Surrogate-model predictions

[estimated r2SCAN+rVV10] P63/mcm Hf5Si3(10-10) on Fm-3m NiSi2(110): work of separation = 3.69 J/m2
[estimated r2SCAN+rVV10] P42/mbc SeO2(100) on R-3 ZnGeO3(0001): work of separation = 0.42 J/m2
[estimated r2SCAN+rVV10] Pnma PdGe(011) on P63/mmc Ti2GaN(0001): work of separation = 3.64 J/m2
[estimated r2SCAN+rVV10] film of Pnma Nb2C(201) on Fm-3m TiN(100): work of separation = 3.34 J/m2
[estimated r2SCAN+rVV10] film of P4/mmm CuAu(110) on P2_1/m MoTe2(001): work of separation = 1.06 J/m2
[estimated r2SCAN+rVV10] film of Pm-3m PdCu3(111) on Fm-3m Al(111): work of separation = 3.28 J/m2
[estimated r2SCAN+rVV10] film of Fm-3m Ni(110) on P6_3/mmc Co(0001): work of separation = 3.9 J/m2
[estimated r2SCAN+rVV10] film of Pm-3n Nb3Sn(110) on Fm-3m Pt(111): work of separation = 6.06 J/m2
[estimated r2SCAN+rVV10] film of Cmcm SrSn(010) on P-31c Ti6O(0001): work of separation = 1.54 J/m2
[estimated r2SCAN+rVV10] film of P6_3/mmc AuSn(10-11) on R3m InSe(0001) (remark: this method failed a lab check: work of separation): work of separation = 0.41 J/m2
[estimated r2SCAN+rVV10] film of Fm-3m CsF(110) on Pm-3m SrZrO3(100): work of separation = 1.19 J/m2
[estimated r2SCAN+rVV10] film of Im-3m Fe(110) on Fm-3m RbBr(100) (remark: this method failed a lab check: work of separation): work of separation = 0.27 J/m2